compound  space group  case  theory  work function [eV]
orthorhombic ZrNbW (1 1 0)  Imma, No. 74  -  ML-DFT (r2SCAN)  3.62
orthorhombic Bi2TaO (0 0 1)  Cmmm, No. 65  -  ML-DFT (r2SCAN)  3.98
hexagonal Hf2AuC (11-24)  P63/mmc, No. 194  -  ML-DFT (r2SCAN)  3.70
MnGeON  P4/nmm  (001) surface  ML-DFT (r2SCAN)  4.68
HfTiAs3S  Cmcm  (010) surface  ML-DFT (r2SCAN)  4.88
LaAuZn2Al  Imm2  (013) surface  ML-DFT (r2SCAN)  3.69
hexagonal HfMgB4 (0001)  P6/mmm, No. 191  -  ML-DFT (r2SCAN)  3.49
orthorhombic SmPt4Si2 (1 5 0)  Cmmm, No. 65  -  ML-DFT (r2SCAN)  4.41
cubic Mg3NbO (1 0 0)  Pm-3m, No. 221  -  ML-r²SCAN+rVV10  3.39
orthorhombic BaPt2 (0001)  Imma, No. 74  -  ML-DFT (r2SCAN)  2.13
tetragonal LaScSi (0 0 1)  P4/nmm, No. 129  -  ML-DFT (r2SCAN)  2.32
cubic Y3MgC (3 1 0)  Pm-3m, No. 221  -  ML-DFT (r2SCAN)  2.92
orthorhombic TaGaSi (0 1 0)  Fdd2, No. 43  -  ML-r²SCAN+rVV10  4.12
orthorhombic Lu2FeC4 (0 1 1)  Ibam, No. 72  -  ML-DFT (r2SCAN)  3.14
Sc5Ag  Cm  (31-1) surface  ML-DFT (r2SCAN)  3.43
orthorhombic Hf5CoAs3 (0 1 0)  Pnma, No. 62  -  ML-DFT (r2SCAN)  4.04
cubic Ga4SnBi3 (2 1 0)  P-43m, No. 215  -  ML-DFT (r2SCAN)  4.27
Sr3Pt4Sb4  Immm  (110) surface  ML-DFT (PBEsol)  3.35
orthorhombic CeSe2Sn3 (0 0 1)  Pbcm, No. 57  -  ML-DFT (r2SCAN)  4.12
V6N7  Cmcm  (130) surface  ML-DFT (r2SCAN)  3.97
cubic Zr3Ga (1 1 1)  Pm-3n, No. 223  -  ML-DFT (r2SCAN)  3.48
orthorhombic Sc3TeO (0 0 1)  Cmcm, No. 63  -  ML-DFT (r2SCAN)  3.15
tetragonal FeNi2GaN (1 0 0)  P4/mmm, No. 123  -  ML-DFT (PBEsol)  4.65
trigonal MgPdCuSn (10-10)  P-31c, No. 163  -  ML-DFT (r2SCAN)  3.90
orthorhombic Tm2Te5 (0 2 1)  Cmcm, No. 63  -  ML-DFT (r2SCAN)  5.03
orthorhombic ThNb (1 0 1)  Cmcm, No. 63  -  ML-DFT (r2SCAN)  3.44
Li6Ti3Al3Fe  I4/mmm  (112) surface  ML-DFT (PBEsol)  3.20
monoclinic V2Ti2C3 (0 1 0)  C2/m, No. 12  -  ML-DFT (r2SCAN)  3.85
orthorhombic CsLiPrAl2Zn13 (1 0 0)  Amm2, No. 38  -  ML-r²SCAN+rVV10  2.91
hexagonal Ca4Cd3Pt5 (0001)  P63/mmc, No. 194  -  ML-DFT (r2SCAN)  3.10
Sc8C2N3  C2/m  (001) surface  ML-DFT (r2SCAN)  4.20
cubic Os2CrAl (3 3 1)  Fm-3m, No. 225  -  ML-DFT (r2SCAN)  4.67